crystal & method & remark & effective work function of the metal on the dielectric [eV] \\
\hline
a-HfO$_{2}$/CrNi interface & ML-DFT (r2SCAN) & a learned potential made the glass; this method failed a lab check & 4.17 \\
Ag3Au on amorphous ZrO2 & ML-DFT (r2SCAN) & a learned potential made the glass; this method failed a lab check & 4.19 \\
a-HfO$_{2}$/Pt$_{3}$Mg interface, with 2 interfacial O atoms per nm² & ML-DFT (r2SCAN) & a learned potential made the glass; this method failed a lab check & 5.00 \\
a-ZrO$_{2}$/Be$_{3}$Sn interface & ML-DFT (r2SCAN) & a learned potential made the glass; this method failed a lab check & 3.65 \\
AlOs on amorphous ZrO2 & ML-DFT (r2SCAN) & a learned potential made the glass; this method failed a lab check & 3.88 \\
a-HfSiO$_{4}$/Mg$_{3}$W interface & ML-DFT (r2SCAN) & a learned potential made the glass; this method failed a lab check & 3.70 \\
a-Al$_{2}$O$_{3}$/crystalline YLa interface & ML-DFT (r2SCAN) & a learned potential made the glass; this method failed a lab check & 3.34 \\
V3La on amorphous SiO2 & ML-DFT (r2SCAN) & a learned potential made the glass; this method failed a lab check & 3.11 \\
a-Al$_{2}$O$_{3}$/Re$_{3}$Sr interface & ML-DFT (r2SCAN) & a learned potential made the glass; this method failed a lab check & 3.25 \\
SrPd on amorphous Al2O3 & ML-DFT (r2SCAN) & a learned potential made the glass; this method failed a lab check & 3.30 \\
a-Al$_{2}$O$_{3}$/largely disordered Ta$_{3}$Sr interface & ML-DFT (r2SCAN) & a learned potential made the glass; this method failed a lab check & 3.26 \\
a-SiO$_{2}$/CrTa interface & ML-DFT (r2SCAN) & a learned potential made the glass; this method failed a lab check & 4.02 \\